Values estimated by a neural network for real and hypothetical materials (not simulated directly)

According to ML-r2SCAN+rVV10, a-GaSiSb (atomic ratio Ga:Si:Sb = 22:33:45) (remark: a learned potential made the glass) has a ρ of 5.07 g/cc.
At the ML-HSE06 + spin-orbit coupling level, the In0.875Ga0.125As–In0.0625Ga0.9375As0.125Sb0.875 heterointerface on GaSb(001) (remark: this method failed a lab check) shows a band offset VBM(In0.875Ga0.125As) − VBM(In0.0625Ga0.9375As0.125Sb0.875) of -0.49 eV.
According to ML-r2SCAN+U, Mo15O32Pr8Te (P1, #1) (remark: 4f levels left out) has a predicted bandgap energy of 1.76 eV.
At the ML-r2SCAN+rVV10 level, a-Zn–Sn–Ta–Si–O (28 at.% Zn, 5.9 at.% Sn, 5 at.% Ta, 2.9 at.% Si and 58.2 at.% O) (remark: a learned potential made the glass) shows an E_form of -1.98 eV per atom.
At the ML-RPBE level, the Ga3MoZr(10-10) surface (P6_222, #180) shows an energy of adsorption of CO (GGA-RPBE) of -1.77 eV.
At the ML-r2SCAN meta-GGA level, Ag3AuSiO4 (P-1) shows a static relative permittivity of 9.6.
At the ML-r2SCAN meta-GGA level, paired Al-on-Sc and Sc-on-Al antisites in Al3O6Sc (Imm2, #44) (charge: 0) shows a defect formation energy E_form of a closely spaced antisite pair of 0.24 eV.
At the ML-HSE06 + spin-orbit coupling level, the In0.125Al0.875As–Si0.5Ge0.5 heterointerface on Si0.5Ge0.5(001) (remark: this method failed a lab check) shows a band offset VBM(In0.125Al0.875As) − VBM(Si0.5Ge0.5) of -0.50 eV.